Estimated by a model fitted to DFT

ML-predicted r²SCAN+rVV10 gives the Cu6Sn5 (100) (C2/c)/Mo3Ga (110) (Pm-3n) interface an interfacial work of separation of 3.97 J m-2.